Rough figures, taken from calculations and perturbed at random

formula & space group & case & method & remark & result \\
\hline
zinc-blende indium phosphide & - & Ru interstitial migration, q = +1, unpaired electrons: 3 & approximate r2SCAN & The search reached its limit of time before it had tried every likely hop, so a lower path is likelier than usual & 3D migration barrier 0.48 eV \\
2H-MoS2 & P63/mmc & Cl on S's site next to a vacancy of S & approximate HSE06 & - & pair binding energy for Cl$_\text{S}^{0}$ + V$_\text{S}^{-1}$ ⇌ (Cl$_\text{S}$–V$_\text{S}$)$^{-1}$ (positive if bound) 0.98 eV \\
monoclinic hafnium oxide & P2$_1$/c, No. 14 & In$_\text{Hf}$-F$_\text{O}$ pair & approximate HSE06 & - & pair binding energy for neutral pair from neutral constituents (positive if bound) 5.36 eV \\
rhombohedral perovskite lanthanum aluminate & - & V$_\text{Al}$-Mg$_\text{Al}$ pair & approximate HSE06 & - & pair binding energy for E$_F$ at the CBM (positive if bound) -0.29 eV \\
beta-Si3N4 & P63/m & Al on Si's site next to C on N's site & approximate HSE06 & - & pair binding energy for Al$_\text{Si}^{-1}$ + C$_\text{N}^{+1}$ ⇌ (Al$_\text{Si}$–C$_\text{N}$)$^{0}$ (positive if bound) 0.72 eV \\
monoclinic zirconia & P2$_1$/c, No. 14 & V$_\text{O}$-Ga$_\text{Zr}$ pair & approximate HSE06 & - & E(+2/+1) - E$_{VBM}$ 0.5 eV \\
diamond cubic silicon & - & Sb$_\text{Si}$-B$_\text{Si}$ pair & approximate HSE06 & - & pair binding energy for B$_\text{Si}^{-1}$ + Sb$_\text{Si}^{+1}$ ⇌ (B$_\text{Si}$–Sb$_\text{Si}$)$^{0}$ (positive if bound) 0.94 eV \\
β-Ga2O3 & C2/m & In on Ga's site next to a vacancy of Ga & approximate HSE06 & In_Ga–v_Ga can rearrange into a lower defect; v_Ga can rearrange into a lower defect & pair binding energy for neutral pair from neutral constituents (positive if bound) 0.07 eV \\